Estimated by a model fitted to DFT

Crystal & Functional & Remark & Work of separation [J/m²] \\
\hline
I4/mcm TiSb2(112) on Pnma SrIn2O4(001) & surrogate r²SCAN+rVV10 & this method failed a lab check: work of separation & 1.22 \\
HoMg(100) (Pm-3m) on an AlGaN2(110) (Pmc2_1) [wurtzite (10-10)] substrate & surrogate r²SCAN+rVV10 & this method failed a lab check: work of separation & 2.9 \\
ZrMo2(100) (Fd-3m) on a BiO2(100) (C2/c) substrate & surrogate r²SCAN+rVV10 & this method failed a lab check: work of separation & 7.7 \\
NbN(100) (Fm-3m) on a Co2Si(101) (Pnma) substrate & surrogate r²SCAN+rVV10 & - & 3.27 \\
P-6m2 MoP(0001) on P-62m SrAs(10-10) & surrogate r²SCAN+rVV10 & this method failed a lab check: work of separation & 2.51 \\
Bi2O2Te(101) (I4/mmm) on a CaZnF4(112) (I4_1/a) substrate & surrogate r²SCAN+rVV10 & - & 0.44 \\
F-43m SiC(110) on Pa-3 RuTe2(110) & surrogate r²SCAN+rVV10 & - & 1.81 \\
YCuS2(001) (Pnma) on a NaInSe2(10-11) (R-3m) substrate & surrogate r²SCAN+rVV10 & - & 0.48 \\